Crystal & Space group & Case & Functional & Remark & Result \\
\hline
triclinic K$_3$Cu$_2$HP$_4$O$_{14}$ & P-1 & - & ML-r2SCAN and PBEsol+U & - & static dielectric constant ε$_0$ 6.54 \\
orthorhombic Pd-In compound Pd$_3$In & Pmmn & neutral palladium vacancy, Pd-rich & ML-r2SCAN+rVV10 & - & E$_f$ 1.14 eV \\
monoclinic MnSnPo$_4$ & P2/m & - & ML-hybrid DFT (HSE06) & - & predicted electronic band gap 0.00 eV \\
monolayer MoSSe (Se side down) on HfSiS & - & - & ML-r2SCAN+rVV10 with HSE06 band edges & this method failed a lab check & φ$_{Bn}$ 1.17 eV \\
ZnZrF6 & Fm-3m & - & ML-DFT (r2SCAN) & - & heat of formation -3.47 eV per atom \\
ThNi2Al3 & P6/mmm & - & ML-DFT (r2SCAN) & - & plasma frequency 4.66 eV \\
monoclinic GeNbO$_3$N & P2$_1$/c & - & ML-hybrid DFT (HSE06) & - & static dielectric constant ε$_0$ 20.7 \\
(3 0 1)-oriented sillenite PbBi$_{12}$O$_{20}$ surface & - & from the bulk band edges & ML-DFT (r2SCAN) & - & IP 5.57 eV \\
BP(110) with a Ni$_2$Si overlayer & - & - & ML-DFT (r2SCAN) & - & interface energy per unit area 1.97 J/m2 \\
tetragonal La$_5$Se$_4$P$_4$ & I-4 & - & ML-r2SCAN+rVV10 & - & predicted electronic band gap 0.00 eV \\
VP4 & C2/c & (110) surface, from the bulk band edges & ML-DFT (r2SCAN) & - & IP 5.06 eV \\
amorphous Al$_2$O$_3$ with a crystalline InW overlayer & - & - & ML-DFT (r2SCAN) & a learned potential made the glass & work of adhesion W$_{ad}$ for rigid separation 0.99 J/m2 \\
MnSbSe & Cmmm & - & ML-hybrid DFT (HSE06) & - & predicted electronic band gap 0.00 eV \\
amorphous Nb$_2$O$_5$–SiO$_2$–Ta$_2$O$_5$ (33.8 mol% Nb$_2$O$_5$, 46.2 mol% SiO$_2$, 20 mol% Ta$_2$O$_5$) & - & - & ML-DFT (r2SCAN) & a learned potential made the glass & static dielectric constant ε$_0$ 13.4 \\
(10-14)-oriented rhombohedral Y-Mg-Zn compound YMg$_2$Zn$_9$ surface & R-3m & - & ML-DFT (r2SCAN) & - & r²SCAN adsorption energy of F -2.09 eV \\
(0 1 0)-oriented orthorhombic Ti-Mo-Be compound TiMoBe$_2$ surface & Amm2 & - & an ML model of the study of adsorption in HSE06+D4 (starting from r2SCAN+rVV10's structures) & - & E$_{ads}$(C) from HSE06+D4 0.44 eV \\
InGaP$_2$(001) with a LaSi overlayer & - & - & ML-r2SCAN with HSE06 band edges & this method failed a lab check & φ$_{Bn}$ 0.55 eV \\
crystalline RuTa on amorphous SiO2 & - & - & ML-DFT (r2SCAN) & a learned potential made the glass & work of adhesion W$_{ad}$ for rigid separation 2.23 J/m2 \\
amorphous ZrO$_2$ with a Hf$_3$Al overlayer & - & - & ML-DFT (r2SCAN) & a learned potential made the glass; this method failed a lab check & EWF 3.71 eV \\
hexagonal Mn-Ir compound Mn$_3$Ir & P6$_3$/mmc & - & ML-DFT (r2SCAN) & - & shear modulus 64 GPa \\
orthorhombic Nb-Pt-Cu compound NbPt$_6$Cu$_5$ & Cmmm & - & ML-DFT (r2SCAN) & - & heat of formation -0.35 eV per atom \\
triclinic Zr-Cr-Al compound Zr$_3$Cr$_8$Al & P1 & - & ML-DFT (r2SCAN) & - & predicted electronic band gap 0.00 eV \\
ε-GaSe(0001) with a CrB$_4$(001) overlayer & - & - & ML-r2SCAN+rVV10 & this method failed a lab check & ideal work of separation (W$_{sep}$) 0.48 J/m2 \\
Sr$_2$Nb$_5$O$_9$(001) contact to ilmenite-type CaSnO$_3$(01-12) & - & - & ML-r2SCAN+rVV10 with HSE06 band edges & this method failed a lab check & φ$_{Bn}$ 0.68 eV \\